At the ML-r²SCAN+rVV10 level, triclinic KBiS₃ (space group P1̄) (at a temperature of 300 K) shows an isotope-pure lattice thermal conductivity (LTC) of 0.69 W m-1 K-1.